To the reader: each result here is what a machine-learned model estimates the named functional would give, not a calculation or measurement. Some random noise has been added.

The table lists the ML-predicted HSE06 binding energy Eb (positive = bound) for neutral defects for a complex of Zn at an interstitial site and a vacancy on the O sublattice in zircon (ZrSiO4) as 2.71 eV.
Result for Ir(001) on Pd₂Si(101̄1) with Mg at 0.44 monolayer coverage trapped beneath the film (remark: this method has passed no lab check, and failed one on pairs that react), ML-predicted r2SCAN+rVV10 level, relaxed work of adhesion: 3.6 J/m2.
If ML-predicted r2SCAN+rVV10 is used for TiAl(101) deposited over Cl impurities at 1.0e15 cm⁻² on PtCoO₂(011̄2) (remark: this method has passed no lab check, and failed one on pairs that react), the resulting interfacial work of separation (both surfaces relaxed, impurity retained by the one that binds it more strongly) is about 0.58 J/m2.
In the case of Na on W's site next to interstitial S in 2H-WS2 (P63/mmc), the E$_{b}$ (neutral pair from neutral constituents, > 0 is attractive) from ML-predicted HSE06 is 1.66 eV.
Checked the ML-predicted r2SCAN dopant segregation energy (positive if the dopant prefers the semiconductor interior to every interface site) for an extra Ni atom between lattice sites at the plane of contact between Lu and Si(110) (remark: an idealized interface) and got about -1.40 eV.
The table lists the ML-predicted r2SCAN minimum segregation energy (interface minus semiconductor interior, at the most favourable site) for one Sn atom in place of a host Si atom at the interface of amorphous Si₀.₆Ca₀.₄O₁.₁₆N₀.₂₉ on SiGe(100) (remark: an idealized interface; a learned potential made the glass) as 0.0 eV.
Turning to the Sb(0001)/La₂SiO₅(100) junction incorporating C at 10.5 atoms per nm² (remark: not checked against measurements), the ML-predicted r2SCAN film-substrate work of separation (including relaxation, with the impurity remaining on the surface where it is more stable) amounts to 0.1 J/m2.
Density functional theory with ML-predicted r2SCAN puts the dopant segregation energy (best interface site relative to the semiconductor interior, negative if the interface is preferred) for MoSi₂ (MoSi2 type) on Ge(110) with the Au_i defect at the interface (remark: an idealized interface) at -1.98 eV.
